Estimates from a network trained on simulations for known or invented materials (not calculations)

ML-r²SCAN+U predicts that a (100)-oriented surface of Zr7SnMo8O32 (I-4, #82) has an ionization energy of 5.23 eV.
ML-r2SCAN predicts that a (10-1)-oriented surface of Mg4TeO7 (P-1, #2) has an ionization energy of 6.00 eV.
ML-r²SCAN+rVV10 predicts that a (011)-oriented surface of Al3SnI5 (P212121, #19) has an ionization energy of 5.43 eV.
ML-r2SCAN predicts that a (11-1)-oriented surface of CaAl2SiO6 (Cc, #9) has an ionization energy of 6.63 eV.
ML-r2SCAN gives the (12-1) surface of ScSiB3OsS7 (P21/m) an ionization energy of 5.30 eV.
ML-r²SCAN+rVV10 gives a (100)-oriented surface of BiTlS3 (P21/m, #11) an ionization energy of 5.65 eV.
ML-r²SCAN+rVV10 gives a (001)-oriented surface of C4H4FN3O (P21/c, #14) an ionization energy of 6.46 eV.
ML-r²SCAN+rVV10 gives a (001)-oriented surface of Ba3BiO5 (P-1, #2) an ionization energy of 2.70 eV.
ML-r²SCAN+rVV10 gives a (0001)-oriented surface of SiPSe3 (R-3, #148) an ionization energy of 5.83 eV.
ML-r2SCAN gives a (211)-oriented surface of Sc2Sn2O7 (Fd-3m, #227) an ionization energy of 5.85 eV.
ML-r2SCAN predicts that a (20-1)-oriented surface of Sr2PdRhO6 (C2/m, #12) has an ionization energy of 4.29 eV.
ML-r2SCAN predicts that the (110) surface of Na2GdYSe4 (P21) has an ionization energy of 5.12 eV.